These calculated values have been blurred a little, so none is exact

The N–vacancy complex (N$_\text{O}$–Vac$_\text{O}$) in monoclinic hafnium dioxide [No. 14] was studied in approximate HSE (remark: N_O–v_O(+6) may not be converged), where its association energy (positive if bound) for (N$_\text{O}$–Vac$_\text{O}$)$^{+6}$ from N$_\text{O}^{+4}$ + Vac$_\text{O}^{+2}$ equals -0.99 eV.
The Sc–Sc complex (Sc$_\text{Si}$–Sc$_\text{Si}$) in 4H-silicon carbide [No. 186] was studied in approximate HSE, where its association energy (positive if bound) for (Sc$_\text{Si}$–Sc$_\text{Si}$)$^{-1}$ from Sc$_\text{Si}^{-1}$ + Sc$_\text{Si}^{0}$ equals -0.03 eV.